ML-r2SCAN+rVV10 with HSE06 band edges predicts that gallium (010) bonded to carbon (110) (diamond type) has a Φ_Bn of 4.1 eV. ML-r2SCAN+rVV10 with HSE06 band edges predicts that Cu3Au (111) bonded to carbon (110) (diamond type) has a Φ_Bn of 4.1 eV. ML-r2SCAN+rVV10 with HSE06 band edges predicts that hafnium (0001) bonded to ZrO2-terminated cubic perovskite-type barium zirconate (001) has a Φ_Bn of 0.6 eV. ML-r2SCAN+rVV10 with HSE06 band edges gives Pd(001) on Al2O3(11−20) (corundum structure) a Φ_Bn of 3.8 eV. ML-r2SCAN+rVV10 with HSE06 band edges predicts that CuAu (101) bonded to spinel-type zinc aluminate (001) has a Φ_Bn of 2.8 eV. ML-r2SCAN+rVV10 with HSE06 band edges predicts that gold (001) bonded to monazite-type lanthanum phosphate (001) has a Φ_Bn of 3.9 eV. ML-r2SCAN+rVV10 with HSE06 band edges predicts that Ni(111) on TiO2-ended BaTiO3(001) (cubic perovskite structure) has a Φ_Bn of 0.1 eV. ML-r2SCAN+rVV10 with HSE06 band edges predicts that TiN(001) on Li3PO4(110) (lithiophosphate structure) has a Φ_Bn of 3.1 eV. ML-r2SCAN+rVV10 with HSE06 band edges gives bismuth (0001) bonded to orthorhombic perovskite-type lanthanum scandate (100) a Φ_Bn of 3.0 eV. ML-r2SCAN+rVV10 with HSE06 band edges gives AgMg (110) bonded to rutile-type tin dioxide (100) a Φ_Bn of -0.6 eV. ML-r2SCAN+rVV10 with HSE06 band edges gives NiAl(110) on BiOCl(001) (matlockite structure) a Φ_Bn of 0.3 eV. ML-r2SCAN+rVV10 with HSE06 band edges gives thallium (0001) bonded to orthorhombic perovskite-type sodium tantalate (120) a Φ_Bn of -0.1 eV. ML-r2SCAN+rVV10 with HSE06 band edges gives iron (110) bonded to matlockite-type lanthanum oxychloride (001) a Φ_Bn of 1.5 eV. ML-r2SCAN+rVV10 with HSE06 band edges gives vanadium (110) bonded to scheelite-type YLF (101) a Φ_Bn of 3.4 eV. ML-r2SCAN+rVV10 with HSE06 band edges predicts that tin (100) bonded to B-type pentoxide-type tantalum pentoxide (100) has a Φ_Bn of 0.5 eV. ML-r2SCAN+rVV10 with HSE06 band edges predicts that beryllium (0001) bonded to rock salt-type lithium chloride (001) has a Φ_Bn of 5.2 eV. ML-r2SCAN+rVV10 with HSE06 band edges gives iron (110) bonded to andalusite-type Al2SiO5 (101) a Φ_Bn of 2.7 eV. ML-r2SCAN+rVV10 with HSE06 band edges predicts that antimony (0001) bonded to antifluorite-type sodium oxide (110) has a Φ_Bn of 1.2 eV. ML-r2SCAN+rVV10 with HSE06 band edges gives cerium (001) bonded to thortveitite-type scandium disilicate (111) a Φ_Bn of 1.4 eV. ML-r2SCAN+rVV10 with HSE06 band edges gives Pt3Sn (111) bonded to B-type pentoxide-type tantalum pentoxide (111) a Φ_Bn of 1.5 eV. ML-r2SCAN+rVV10 with HSE06 band edges gives hafnium (0001) bonded to litharge-type lead(II) oxide (001) a Φ_Bn of 0.5 eV. ML-r2SCAN+rVV10 with HSE06 band edges predicts that iridium (001) bonded to thortveitite-type scandium disilicate (110) has a Φ_Bn of 2.5 eV. ML-r2SCAN+rVV10 with HSE06 band edges gives copper (111) bonded to β-YF3-type yttrium fluoride (001) a Φ_Bn of 4.5 eV. ML-r2SCAN+rVV10 with HSE06 band edges gives osmium (0001) bonded to fluorite-type ceria (111) a Φ_Bn of 0.8 eV.